Estimated by a model fitted to DFT

4H-SiC, diffusion of the Cu(Si)-V(Si) complex, 2+ charge state | ML-r2SCAN meta-GGA | migration barrier: 4.5 eV